Surrogate-model predictions

chromium monoboride (021)/bismuth(011̄2) interface / surrogate r²SCAN+rVV10 / interface separation energy: 3.12 J/m²